{"formula": "Pnnm FeP2(010) on R3m InSe(0001)", "xc": "ML-r2SCAN+rVV10 with HSE06 band edges", "valence band offset E_v(film) − E_v(substrate) [eV]": -0.48}